# Estimates from a network trained on simulations (not simulated directly)

We ran ML-r2SCAN+U on Ge2V3O8 (P6_3mc, #186) (at T = 300 K) and found that its lattice heat conductivity is 16.5 W/m-K.